Approximate values from a learned model (not simulated directly).

Bi2InO5 in Pnma, neutral O monovacancy, O-rich chemical potentials
functional: ML-DFT-r2SCAN
defect formation energy: 0.26 eV

ML bismuth selenide in contact with CuZn(110)
functional: ML-r2SCAN+rVV10
unrelaxed W_sep: 1.03 J/m2